At the ML-r2SCAN+rVV10 level, LaAgSnSe3 (space group Pbca, orthorhombic) shows an electron effective mass of 0.69 m_e.